{"compound": "non-crystalline Mo61H31Al8 (ρ = 2.274 g/cm³)", "method": "ML-r2SCAN+rVV10", "remark": "a learned potential made the glass", "formation energy [eV/atom]": 0.22}
{"compound": "non-crystalline MgO-ZrO2-Ga2O3-HfO2 (molar ratio 45.7:42.6:6.4:5.3)", "method": "ML-r2SCAN+rVV10", "remark": "a learned potential made the glass", "formation energy [eV/atom]": -3.21}
{"compound": "non-crystalline SiO2-ZrO2-B2O3-Al2O3 (molar ratio 83.6:10.6:3.2:2.6)", "method": "ML-r2SCAN+rVV10", "remark": "a learned potential made the glass", "formation energy [eV/atom]": -3.01}
{"compound": "non-crystalline C7N20Si73 (ρ = 2.224 g/cm³)", "method": "ML-r2SCAN+rVV10", "remark": "a learned potential made the glass", "formation energy [eV/atom]": -0.06}
{"compound": "amorphous Ga76B24 oxynitride with 36% N", "method": "ML-r2SCAN+rVV10", "remark": "a learned potential made the glass", "formation energy [eV/atom]": -1.54}
{"compound": "non-crystalline Y2O3-SiO2-Al2O3 (molar ratio 49.6:34.7:15.7)", "method": "ML-r2SCAN+rVV10", "remark": "a learned potential made the glass", "formation energy [eV/atom]": -3.58}
{"compound": "non-crystalline Se46Y40As14", "method": "ML-r2SCAN+rVV10", "remark": "a learned potential made the glass", "formation energy [eV/atom]": -1.65}
{"compound": "non-crystalline TiO2-SiO2 (27 mol% SiO2, balance TiO2)", "method": "ML-r2SCAN+rVV10", "remark": "a learned potential made the glass", "formation energy [eV/atom]": -3.18}
{"compound": "a-Fe43Co34B23", "method": "ML-DFT (r2SCAN)", "remark": "a learned potential made the glass", "formation energy [eV/atom]": 0.00}
{"compound": "non-crystalline Al2O3-Ta2O5-TeO2 (molar ratio 66:28.2:5.8)", "method": "ML-r2SCAN+rVV10", "remark": "a learned potential made the glass", "formation energy [eV/atom]": -3.09}
{"compound": "amorphous Nb27Si8Ge7Te58", "method": "ML-r2SCAN+rVV10", "remark": "a learned potential made the glass", "formation energy [eV/atom]": -0.24}
{"compound": "amorphous Ag7Se93", "method": "ML-r2SCAN+rVV10", "remark": "a learned potential made the glass", "formation energy [eV/atom]": 0.10}
{"compound": "amorphous Al78Zn22 oxynitride with 24% N", "method": "ML-r2SCAN+rVV10", "remark": "a learned potential made the glass", "formation energy [eV/atom]": -2.45}
{"compound": "amorphous Fe61B39", "method": "ML-DFT (r2SCAN)", "remark": "a learned potential made the glass", "formation energy [eV/atom]": -0.04}
{"compound": "amorphous Si53Hf31W16 oxynitride with 11% N", "method": "ML-r2SCAN+rVV10", "remark": "a learned potential made the glass", "formation energy [eV/atom]": -2.80}
{"compound": "non-crystalline Al0.47Hf0.39Si0.14O1.28N0.32", "method": "ML-r2SCAN+rVV10", "remark": "a learned potential made the glass", "formation energy [eV/atom]": -2.95}